{"formula": "Ag5Mg4Sb", "sg": "P4/mmm", "xc": "ML-r2SCAN meta-GGA", "resistivity × MFP along the best axis [×10⁻¹⁶ Ω m²]": 12.4}
{"formula": "Rh8VSc16Hf3", "sg": "P-3m1", "xc": "ML-r2SCAN meta-GGA", "resistivity × MFP along the best axis [×10⁻¹⁶ Ω m²]": 27.5}
{"formula": "CaCdCo5Si2Pt", "sg": "I-4m2", "xc": "ML-r2SCAN meta-GGA", "resistivity × MFP along the best axis [×10⁻¹⁶ Ω m²]": 17.6}
{"formula": "Ga5InLa6", "sg": "C2/m", "xc": "ML-r2SCAN meta-GGA", "resistivity × MFP along the best axis [×10⁻¹⁶ Ω m²]": 27.7}